Machine-learning estimates, not calculations

Q: What does ML-estimated DFT-HSE06 give for a Li atom occupying a Hf lattice site next to Na in an interstitial position in monoclinic hafnium dioxide (remark: shallow levels aren't counted)?
A: The (0/+) thermodynamic transition level above the valence band edge is 0.72 eV.